Machine-learning estimates, not calculations

Formula; Method; Remark; Result
P-3m1 SrMg2N2(0001) on P63/mmc Sc2O2S(0001); ML-predicted r2SCAN+rVV10; -; work per unit area to separate the interface into two free surfaces 1.75 J/m²
BiOCl(001)/WSe2(0001); ML-predicted r2SCAN+rVV10; -; work per unit area to separate the interface into two free surfaces 0.27 J/m²
TiSi(001)/Sr3GaN3(0001); ML-predicted r2SCAN+rVV10; this method failed a lab check: work of separation; work per unit area to separate the interface into two free surfaces 2.11 J/m²
LaPt2(110)/ErAs(100); ML-predicted r2SCAN+rVV10; -; work per unit area to separate the interface into two free surfaces 2 J/m²
TaO2(110)/MnIr(112); ML-predicted r2SCAN+rVV10; -; work per unit area to separate the interface into two free surfaces 2.08 J/m²
Ta(110)/Cu2O(111) stack; ML-predicted r2SCAN+rVV10; this method failed a lab check: a work of adhesion's change between two substrates; reversible work per unit area to separate the interface into two free surfaces 3.61 J/m²
SrCl2(111)/Zn2PN3(100); ML-predicted r2SCAN+rVV10; -; work per unit area to separate the interface into two free surfaces 0.32 J/m²
Pm-3m LaSn3(111) on R-3m PtTe(0001); ML-predicted r2SCAN+rVV10; -; work per unit area to separate the interface into two free surfaces 1.01 J/m²
Ti5Si3(10-11)/Sb2Te3(0001); ML-predicted r2SCAN+rVV10; this method failed a lab check: work of separation; work per unit area to separate the interface into two free surfaces 2.16 J/m²
NiGe(101)/Ta2Ni(110); ML-predicted r2SCAN+rVV10; -; work per unit area to separate the interface into two free surfaces 4.38 J/m²
TiAlN2(001) [rock salt (100)]/PrCd(100); ML-predicted r2SCAN+rVV10; -; work per unit area to separate the interface into two free surfaces 1.66 J/m²
Au(111)/cubic GeTe(111); ML-predicted r2SCAN+rVV10; this method failed a lab check: work of separation; work per unit area to separate the interface into two free surfaces 0.95 J/m²
VB2(10-11)/LaCd(100); ML-predicted r2SCAN+rVV10; -; work per unit area to separate the interface into two free surfaces 2.87 J/m²
ScNi2(110)/SrPd5(0001); ML-predicted r2SCAN+rVV10; -; work per unit area to separate the interface into two free surfaces 4.35 J/m²
HoTl(111)/CeO2(110); ML-predicted r2SCAN+rVV10; this method failed a lab check: work of separation; work per unit area to separate the interface into two free surfaces 2.26 J/m²
Ga(010)/La-ended La2SiO5(010) stack; ML-predicted r2SCAN+rVV10; this method failed a lab check: a work of adhesion's change between two substrates; reversible work per unit area to separate the interface into two free surfaces 0.97 J/m²
hexagonal C(0001)/Hf5Te4(110); ML-predicted r2SCAN+rVV10; -; work per unit area to separate the interface into two free surfaces 0.41 J/m²
YAg(111)/LaNi2(111); ML-predicted r2SCAN+rVV10; -; work per unit area to separate the interface into two free surfaces 2.66 J/m²
TbNiSb(100)/Sr2TiO4(001); ML-predicted r2SCAN+rVV10; -; work per unit area to separate the interface into two free surfaces 1.15 J/m²
Ag(110)/LuRh2(110); ML-predicted r2SCAN+rVV10; -; work per unit area to separate the interface into two free surfaces 3.12 J/m²
LaCuO2(01-12)/Ca3WO6(10-1); ML-predicted r2SCAN+rVV10; -; work per unit area to separate the interface into two free surfaces 1.44 J/m²
hexagonal La(0001)/Hf5Ge3(10-10); ML-predicted r2SCAN+rVV10; -; work per unit area to separate the interface into two free surfaces 2.62 J/m²
YB12(110)/CaMoO4(001); ML-predicted r2SCAN+rVV10; this method failed a lab check: work of separation; work per unit area to separate the interface into two free surfaces 1.96 J/m²
Na(110)/TiSi(210); ML-predicted r2SCAN+rVV10; -; work per unit area to separate the interface into two free surfaces 1.08 J/m²